Properties predicted by machine learning:

Sc2RhAl (space group No. 123); ML-r²SCAN; elastic anisotropy (universal index): 2.11
PrNbO4(010) on top of Bi2TeO6(010); ML-r2SCAN+rVV10; interfacial dipole: -0.66 eV